trigonal Ca1 O13 Si3 Y4(01-11) in P-3
functional: ML-r2SCAN
ionization energy: 6.3 eV

Cs2NaAlH8 in P21/c, (102) surface
functional: ML-r²SCAN+rVV10
ionization energy: 4.5 eV

cubic Ca1 Na1 Sb1(210) in F-43m
functional: ML-r²SCAN+rVV10
ionization energy: 3.8 eV

rhombohedral Al1 B1 Be1 O4(10-11) in R-3
functional: ML-r2SCAN
ionization energy: 7.0 eV

orthorhombic Ge1 Hg1 Li2 Se4(201) in Pna2$_1$
functional: ML-r²SCAN+rVV10
ionization energy: 5.7 eV

orthorhombic Be1 K1 S3 Sc1(010) in Cmcm
functional: ML-r²SCAN+rVV10
ionization energy: 3.3 eV

cubic Ge1 Na1 Se3 Sr3(110) in I-43m
functional: ML-r²SCAN+rVV10
ionization energy: 3.8 eV

monoclinic As2 Fe1 O8 Sc1(112) in C2/m
functional: ML-r2SCAN
ionization energy: 7.5 eV

monoclinic Ag1 B6 Ba2 Li1 S12(011) in C2/c
functional: ML-r²SCAN+rVV10
ionization energy: 5.5 eV

rhombohedral Cl3 Ga4 Lu1 O15(01-12) in R3c
functional: ML-r²SCAN+rVV10
ionization energy: 7.5 eV

NaAsBr4 in C2/c, (100) surface
functional: ML-r²SCAN+rVV10
ionization energy: 6.9 eV

tetragonal Bi1 Li7 Se2(112) in I4/mmm
functional: ML-r2SCAN
ionization energy: 3.4 eV

triclinic Cu1 Gd2 Lu1 O6(110) in P-1
functional: ML-r2SCAN
ionization energy: 5.7 eV

monoclinic La3 O3 S1(001) in C2/m
functional: ML-r2SCAN
ionization energy: 2.7 eV

triclinic C$_{20}$H$_{24}$CoN$_{14}$O$_4$(10-1) in P-1
functional: ML-r²SCAN+rVV10
ionization energy: 4.9 eV

monoclinic La2 O7 W1(011) in P2$_1$/c
functional: ML-r²SCAN+rVV10
ionization energy: 6.5 eV

tetragonal Ga1 Na1 S2(110) in I-42d
functional: ML-r²SCAN+rVV10
ionization energy: 6.0 eV

rhombohedral Ba1 C2 Mg1 O6(31-42) in R-3
functional: ML-r2SCAN
ionization energy: 6.0 eV

monoclinic Ba1 Mo2 O7(001) in P2$_1$/c
functional: ML-r2SCAN
ionization energy: 7.5 eV

orthorhombic Al1 As6 Li1 P1 Si2(100) in Pmn2$_1$
functional: ML-r²SCAN+rVV10
ionization energy: 4.9 eV

Ag2CdSiTe4 in Pc, (110) surface
functional: ML-r2SCAN
ionization energy: 5.3 eV

orthorhombic F3 K1 O1 Ti1(110) in Ama2
functional: ML-r2SCAN
ionization energy: 7.2 eV

rhombohedral B1 O3 Sc1(10-14) in R-3c
functional: ML-r2SCAN
ionization energy: 7.1 eV

triclinic Al7 O48 Tc1 Y24(101) in P1
functional: ML-r2SCAN
ionization energy: 3.8 eV

rhombohedral La1 O2 Rb1(10-10) in R-3m
functional: ML-r2SCAN
ionization energy: 3.1 eV

monoclinic Ca1 O3 Pt1(111) in C2/m
functional: ML-r2SCAN
ionization energy: 4.9 eV

triclinic As2 N6 O1 P2(111) in P-1
functional: ML-r2SCAN
ionization energy: 6.2 eV

CuBTe2 in I-42d, (110) surface
functional: ML-r2SCAN
ionization energy: 4.8 eV

orthorhombic Ir1 Se3 Tb1(001) in Cmcm
functional: ML-r²SCAN+rVV10
remark: 4f levels left out
ionization energy: 5.0 eV

ZnMnW2O6 in P3, (11-20) surface
functional: ML-r²SCAN+U
ionization energy: 5.1 eV

NiPtO3 in P21/c, (001) surface
functional: ML-r2SCAN
ionization energy: 5.9 eV

orthorhombic Ag1 Cs1 Se3 Th1(010) in Cmcm
functional: ML-r²SCAN+rVV10
ionization energy: 3.0 eV